# Approximate values from a learned model for real and hypothetical materials

We ran ML-r²SCAN+rVV10 with HSE06 band edges on the cubic Xe(111)/InSe(0001) (P-6m2) interface and found that its valence band discontinuity ΔEv (positive if higher in Xe) is -2.47 eV.

We ran ML-DFT (r2SCAN) on a-HfO2 covered by LuZr (remark: a learned potential made the glass; this method failed a lab check) and found that its effective work function is 3.34 eV.

We ran ML-r²SCAN+rVV10 on Pnma GdScO3(001) on Cmcm TaB(010) (remark: this method failed a lab check) and found that its ideal work of separation is 3.07 J m⁻².

We ran ML-r²SCAN and r²SCAN+rVV10 on HgBe2Te3 (Cmc21, no. 36) and found that its low-frequency dielectric constant is 11.2.

We ran ML-DFT (r2SCAN) on Cr3Os on amorphous Al2O3 with 2 O/nm² between them (remark: a learned potential made the glass) and found that its unrelaxed W_sep is 2.27 J m⁻².

When Ge23As40Se37 glass is calculated with ML-r²SCAN+rVV10 (remark: a learned potential made the glass), the E-modulus is 24.0 GPa.

When K5Ca3Zn2H18N11 (Iba2, no. 45) is calculated with ML-DFT (r2SCAN), the valence-band hole effective mass is 4.5 mₑ.

When EuCo3B2 (P6/mmm, no. 191) is calculated with ML-DFT (r2SCAN), the B0 is 189 GPa.

When Sb and Zr on each other's sites in Zr5AlSb2 (I4/mcm) (charge: 0) is calculated with ML-DFT (r2SCAN), the formation energy of a close antisite pair is 2.86 eV.

We ran ML-r²SCAN+rVV10 on the CoSi2(111)/ML PtSe2 contact and found that its unrelaxed work of adhesion is 0.71 J m⁻².

When 56Al2O3·33Y2O3·11Bi2O3 glass is calculated with ML-r²SCAN with HSE06's shift (remark: a learned potential made the glass; this method failed a lab check), the predicted optical band gap (Tauc) is 4.47 eV.

When the point defect F_S in BPS4 (I222, no. 23) is calculated with ML-hybrid DFT (HSE06) (remark: further charges may be stable), the transition level ε(0/-1) measured from the VBM is 1.61 eV.

We ran ML-DFT (r2SCAN) on a neutral Ni vacancy in NiCuSn2 (Pmma) (Ni-rich) and found that its formation enthalpy is 0.89 eV.

When BaIr3Si2 (P4/nmm, no. 129) is calculated with ML-hybrid DFT (HSE06), the predicted band-gap energy is 0.00 eV.

When BaRa3Hf2S8 (C2/c, no. 15) is calculated with ML-DFT (r2SCAN), the ion-clamped dielectric constant (r²SCAN) is 5.45.

When Cu3Au(111) on LaGaO3(100) (orthorhombic perovskite structure) is calculated with ML-r²SCAN+rVV10 (remark: this method failed a lab check), the ideal work of separation is 1.11 J m⁻².